## Bi2Se3 monolayer/Pd(100) interface
ML-r2SCAN+rVV10 results
ideal work of separation (unrelaxed): 2.35 J m⁻²

## SnO monolayer/1T-TaSe2 interface
ML-r2SCAN+rVV10 results
ideal work of separation (unrelaxed): 0.24 J m⁻²

## ZrS2 monolayer/Ta2Se interface
ML-r2SCAN+rVV10 results
ideal work of separation (unrelaxed): 0.43 J m⁻²

## ZrSe3 monolayer/NiTe2 interface
ML-r2SCAN+rVV10 results
ideal work of separation (unrelaxed): 0.35 J m⁻²

## SnSe2 monolayer/TiC(100) interface
ML-r2SCAN+rVV10 results
ideal work of separation (unrelaxed): 0.62 J m⁻²

## GeSe monolayer/CuZn(110) interface
ML-r2SCAN+rVV10 results
ideal work of separation (unrelaxed): 1.12 J m⁻²

## MoS2 monolayer/AuIn2(111) interface
ML-r2SCAN+rVV10 results
ideal work of separation (unrelaxed): 0.47 J m⁻²

## MoSi2N4 monolayer/NbC(100) interface
ML-r2SCAN+rVV10 results
ideal work of separation (unrelaxed): 0.46 J m⁻²

## Bi2Te3 monolayer/VSe2 interface
ML-r2SCAN+rVV10 results
ideal work of separation (unrelaxed): 0.27 J m⁻²

## ZrNCl monolayer/NiSi2(110) interface
ML-r2SCAN+rVV10 results
ideal work of separation (unrelaxed): 0.28 J m⁻²

## monolayer Bi2Te3 on Rh(110)
ML-r2SCAN+rVV10 results
ideal work of separation (unrelaxed): 3.25 J m⁻²

## monolayer MoTe2 on In(001)
ML-r2SCAN+rVV10 results
ideal work of separation (unrelaxed): 0.41 J m⁻²

## SnS2 monolayer/ZrC(100) interface
ML-r2SCAN+rVV10 results
ideal work of separation (unrelaxed): 0.92 J m⁻²

## WSe2 monolayer/Pt3Sn(111) interface
ML-r2SCAN+rVV10 results
ideal work of separation (unrelaxed): 0.79 J m⁻²

## ZrNCl monolayer/Re(0001) interface
ML-r2SCAN+rVV10 results
ideal work of separation (unrelaxed): 0.45 J m⁻²

## HfSe2 monolayer/Ta(100) interface
ML-r2SCAN+rVV10 results
ideal work of separation (unrelaxed): 2.21 J m⁻²